Surrogate-model predictions

crystal & space group & case & method & remark & result \\
\hline
HfZrO4 & Pc & O-on-Zr substitution and Ga on the Zr sublattice side by side, an ordered alloy & ML-predicted HSE06 & - & charge-conserving binding energy for Ga_Zr(-1) + O_Zr(+2) → Ga_Zr–O_Zr(+1) 0.87 eV \\
Si & - & -1 state of Sb interstitial, diamond-cubic & estimated HSE06 & - & diffusion barrier 0.84 eV \\
zinc-blende GaP & F-43m & Al on Ga's site next to Sc on Ga's site & surrogate HSE06 & - & stabilization energy of the pair in Al_Ga(0) + Sc_Ga(0) → Al_Ga–Sc_Ga(0) 0.01 eV \\
wurtzite BeO & - & nearest-neighbor pair of La substituting for Be and Ga on the Be site & ML-estimated HSE06 & shallow levels aren't counted & 0/-2 ionization level above the VBM 8.07 eV \\
InGaZnO4 & P2/m & 1NN complex of W on the Zn sublattice with one Zr atom in place of a host Zn atom, an ordered alloy & ML-estimated HSE06 & - & binding energy (positive if they attract) (between neutral defects) -0.11 eV \\
HfSiO4 & I41/amd & Ge migration by the interstitial mechanism, zircon-type, charge -2 & surrogate HSE06 & - & migration energy 0.86 eV \\
wurtzite GaN & - & vacancy of Ga next to interstitial Co & estimated HSE06 & - & energy lowering upon pairing, v_Ga(-3) + Co_i(+1) → v_Ga–Co_i(-2) 3.42 eV \\
beta-Ga2O3 & C2/m & first-neighbour pair formed by substitutional La on the Ga site and the Si-on-Ga substitution & ML-estimated HSE06 & - & binding energy at E_F = mid-gap 0.16 eV \\
α-Al2O3 & R-3c & Ta occupying one Al site with a single Na atom replacing Al as its nearest neighbour & ML-HSE06 & - & stabilization energy of the pair in Na_Al(-2) + Ta_Al(+2) → Na_Al–Ta_Al(0) 2.07 eV \\
cassiterite (SnO$_{2}$) & - & defect pair of the vanadium interstitial and a substitutional Ga impurity at the Sn site & ML-HSE06 & - & pairing energy (positive means attraction) for (Ga$_\text{Sn}$–vanadium$_\text{i}$)$^{+}$ formed from Ga$_\text{Sn}^{-}$ + vanadium$_\text{i}^{2+}$ 1.46 eV \\
ZnTe & F-43m & Ta interstitial in the +2 charge state, zinc-blende & surrogate r2SCAN & - & activation energy for migration 1.17 eV \\
polar orthorhombic HfO2 & - & Sr in place of one Hf atom beside a Lu_Hf substitution & ML-predicted HSE06 & - & binding energy (positive if they attract) (Lu_Hf(0) + Sr_Hf(+1) → Lu_Hf–Sr_Hf(+1)) 0.41 eV \\
ceria (CeO2) & Fm-3m & C on O's site next to Si on Ce's site & ML-HSE06 & - & energy gain upon C_O(+4) + Si_Ce(0) → C_O–Si_Ce(+4) 2.48 eV \\
zinc-blende ZnS & F-43m & In substituting for Zn next to P substituting for Zn & ML-HSE06 & - & binding energy evaluated at the conduction band's bottom 0.54 eV \\
MgO & Fm-3m & interstitial Cr in the +2 charge state, rock-salt & ML-r2SCAN & - & energy barrier for diffusion (excluding formation) 0.73 eV \\
4H-SiC & - & nearest-neighbour configuration of a single Ti atom replacing Si and interstitial Fe & estimated HSE06 & shallow levels aren't counted & +1/0 level relative to the VBM 1.96 eV \\